Surrogate-model predictions

P63/mmc Ti2AlC(0001) on P6/mmm SrPd5(10-10)
functional: surrogate r2SCAN+rVV10
work of separation (WoS): 5 J m⁻²

cubic YB12(111) covered by cubic Cu3Au(111)
functional: surrogate r2SCAN+rVV10
work of separation (WoS): 3.8 J m⁻²

orthorhombic YSi(010) covered by tetragonal Hf5Te4(100)
functional: surrogate r2SCAN+rVV10
work of separation (WoS): 0.7 J m⁻²

hexagonal Hf(10-10) covered by trigonal SiTe2(0001)
functional: surrogate r2SCAN+rVV10
work of separation (WoS): 2.8 J m⁻²

tetragonal Sn(100) covered by hexagonal Ti3Al(0001)
functional: surrogate r2SCAN+rVV10
work of separation (WoS): 2.7 J m⁻²

orthorhombic Nb3B4(001) covered by cubic Ca(111)
functional: surrogate r2SCAN+rVV10
work of separation (WoS): 2.2 J m⁻²

tetragonal PbClF(001) covered by tetragonal In(101)
functional: surrogate r2SCAN+rVV10
remark: this method failed a lab check: work of separation
work of separation (WoS): 0.3 J m⁻²

cubic Rh2P(111) covered by cubic Au(111)
functional: surrogate r2SCAN+rVV10
work of separation (WoS): 2.3 J m⁻²